Machine-learning estimates for possibly hypothetical materials (not first-principles results)

When orthorhombic Ca3TeP [Pmmn, No. 59] is calculated with ML-DFT-HSE06, the predicted electronic band gap is 0.00 eV. We ran an ML model of an optimally tuned hybrid with spin-orbit coupling on Sr24Hf3ZrO32 [Pm-3m] and found that its predicted electronic band gap is 5.97 eV. When monoclinic Fr2AsCl5 [C2/m, No. 12] is calculated with ML-DFT-HSE06, the predicted electronic band gap is 3.79 eV. We ran ML-DFT-HSE06 on Sc3Ti4GaSb3AsO24 [Pna21] and found that its predicted electronic band gap is 3.97 eV.